Machine-learning estimates, not calculations

| compound | functional | remark | work of separation [J/m^2] |
|---|---|---|---|
| Ce(001) coating on B-terminated CuAl2-type Mo2B(001) | ML-predicted r2SCAN+rVV10 | this method has passed no lab check, and failed one on pairs that react | 3.64 |
| Li(110) coating on Ta-terminated ε-Fe2N-type Ta2N(10−11) | ML-predicted r2SCAN+rVV10 | this method has passed no lab check, and failed one on pairs that react | 2.55 |
| BeO(11-20) deposited on Ca4P2O(001) | ML-predicted r2SCAN+rVV10 | - | 0.69 |
| Pm-3m K3AuO(100) on Pna21 CdP2(010) | ML-predicted r2SCAN+rVV10 | - | 1.54 |